ML-r²SCAN gives hexagonal NbRu3 (P-6m2, #187) a direction-averaged coefficient of linear thermal expansion (CLTE) at 300 K of 7.3 ×10⁻⁶ K⁻¹.